Estimates for ideal, clean interfaces

## cubic ceria(111) with an orthorhombic Y3TaO7(110) overlayer
estimated r2SCAN+rVV10 results
work of separation: 2.39 J/m²

## zircon-type calcium chromate (100) with an AlB2-type yttrium disilicide (11-20) overlayer
estimated r2SCAN+rVV10 results
remark: this method failed a lab check: work of separation
work of separation: 1.1 J/m²